Predictions of a model fitted to DFT:

- PdZn3Al2Y3Ba in P1: ML-r²SCAN C33 92 GPa
- IrPO4F in C2/c: ML-r²SCAN C33 156 GPa
- InNb3S6 in R32: ML-r2SCAN+rVV10 C33 43 GPa
- Co2SrSbN in Cmcm: ML-r²SCAN C33 152 GPa
- In3Bi3Se8 in R-3m: ML-r2SCAN+rVV10 C33 59 GPa
- Cd3Fe12Co2SiNi6 in C2/m: ML-r²SCAN C33 254 GPa
- Zr2Te3 in Pnma: ML-r2SCAN+rVV10 C33 117 GPa
- ScGa4Ir in P3m1: ML-r²SCAN C33 182 GPa
- Rh4Ni4Zn2ScMg9 in P-3m1: ML-r²SCAN C33 189 GPa
- PdCo3Sr2Si4 in P-4m2: ML-r²SCAN C33 123 GPa
- La4Ni10Ga21 in C2/m: ML-r²SCAN C33 181 GPa
- Th4CN3 in I4/mmm: ML-r²SCAN C33 332 GPa
- Ba2Fe2P2Te2O13 in C2/c: ML-r²SCAN C33 104 GPa
- ScHBr in R-3m: ML-r2SCAN+rVV10 C33 43 GPa
- Zr5P3 in P63/mcm: ML-r2SCAN+rVV10 C33 233 GPa
- Zn2HN12 in I41/amd: ML-r²SCAN C33 55 GPa